These calculated values have been blurred a little, so none is exact

Compound & Space group & System & Functional & Remark & Result \\
\hline
alpha-quartz SiO2 & P3221 & first-neighbour pair formed by an interstitial Na atom and a single C atom replacing O & approximate HSE06 & C_O–Na_i(+3) may not be converged; the host may rearrange around C_O–Na_i(+3) & binding energy (positive if they attract) (C_O(+2) + Na_i(+1) → C_O–Na_i(+3)) -2.01 eV \\
Si & Fd-3m & interstitially diffusing Ta in the 0 charge state, diamond-cubic, unpaired electrons: 1 & approximate HSE06 & If the spin changes on the way, to 3 unpaired electrons, the barrier in r2SCAN could be as low as 2.43 eV; If the spin changes on the way, to 3 unpaired electrons, the barrier in HSE06 could be as low as 2.36 eV & migration barrier (in all three dimensions) 2.83 eV \\